Calculated results with some random noise added

| formula | symmetry | case | theory | remark | result |
|---|---|---|---|---|---|
| α-Al2O3 | - | V_O defect adjacent to Ge occupying one Al site | approximate HSE06 | Ge_Al–v_O(-3) can rearrange into a lower defect; Ge_Al–v_O can rearrange into a lower defect; some electrons of Ge_Al(-3) may be the host's own | stabilization energy of the pair in Ge_Al(-3) + v_O(0) → Ge_Al–v_O(-3) 2.9 eV |
| monoclinic HfO2 | - | La at a site normally held by Hf directly beside Lu at a site normally held by Hf | approximate HSE06 | the host may rearrange around La_Hf–Lu_Hf(+1); the host may rearrange around La_Hf(+1) | binding energy (positive if they attract) (La_Hf(+1) + Lu_Hf(0) → La_Hf–Lu_Hf(+1)) 1.28 eV |
| wurtzite GaN | - | F at a N site paired with Ge replacing a Ga atom | approximate HSE06 | - | energy gain upon F_N(+2) + Ge_Ga(+1) → F_N–Ge_Ga(+3) -1.74 eV |
| 4H-SiC | P63mc | nearest-neighbor pair of a Si_C substitution and Si at a C site | approximate HSE06 | - | binding energy with pair and constituents neutral -0.19 eV |
| sphalerite (ZnS) | - | nearest-neighbour configuration of an extra H atom between lattice sites and substitutional Al on the Zn site | approximate HSE06 | - | binding energy (positive if they attract) (Al_Zn(+1) + H_i(+1) → Al_Zn–H_i(+2)) -0.51 eV |
| wurtzite AlN | - | Sc_Al-Y_Al pair | approximate HSE06 | - | binding energy for E_F pinned at the conduction band's bottom 0.13 eV |
| HfZrO4 | Pc | Sc_Hf-Sc_Hf complex, an ordered alloy | approximate HSE06 | - | fixed-charge binding energy for Sc_Hf(0) + Sc_Hf(0) → Sc_Hf–Sc_Hf(0) 0.99 eV |
| bixbyite Y2O3 | - | complex of substitutional F on the O sublattice and Si replacing an Y atom | approximate HSE06 | - | binding energy of the neutral pair 2.14 eV |
| beta-Si3N4 | - | Mg on Si's site next to Mg on Si's site | approximate HSE06 | the host may rearrange around Mg_Si–Mg_Si(+1); a lower state of Mg_Si–Mg_Si(+1) may be missing | energy gain upon Mg_Si(0) + Mg_Si(0) + h⁺ → Mg_Si–Mg_Si(+1) 2.21 eV |
| h-BN | P63/mmc | complex of N on the B sublattice and Al occupying one B site at nearest-neighbour separation | approximate HSE06 | some electrons of Al_B–N_B(-2) may be the host's own; the host may rearrange around Al_B–N_B(-2); some electrons of Al_B(-2) may be the host's own | binding energy associated with Al_B(-2) + N_B(0) → Al_B–N_B(-2) 0.93 eV |
| bulk 2H-MoS2 | - | Ta_Mo-H_i complex | approximate HSE06 | - | binding energy (positive if they attract) (Ta_Mo(-1) + H_i(0) → Ta_Mo–H_i(-1)) 0.22 eV |
| tetragonal SrTiO3 | I4/mcm | F on O's site next to a vacancy of Sr | approximate HSE06 | sensitive to the host's soft mode; the perfect host can distort, which the reference lacks | binding energy (attraction positive) for F_O(+1) + v_Sr(-2) → F_O–v_Sr(-1) -0.12 eV |
| β-Ga2O3 | C2/m | Ti at a Ga site beside Al at a Ga site | approximate HSE06 | - | binding energy (positive if they attract) (Fermi level at the host's own trapped hole's level) -0.13 eV |
| 2H-WSe2 | P63/mmc | first-neighbour pair formed by the H interstitial and one O atom in place of a host Se atom | approximate HSE06 | - | energy gain upon O_Se(0) + H_i(0) → O_Se–H_i(0) -0.01 eV |
| diamond | - | nearest-neighbour pair of substitutional As on the C site and Ge at a site normally held by C | approximate HSE06 | - | binding energy (positive if they attract) (between neutral defects) -2.47 eV |
| m-ZrO2 | - | nearest-neighbor pair of Mg in place of one Zr atom and substitutional La on the Zr sublattice | approximate HSE06 | the host may rearrange around La_Zr–Mg_Zr(0) | binding energy of the neutral pair 0.8 eV |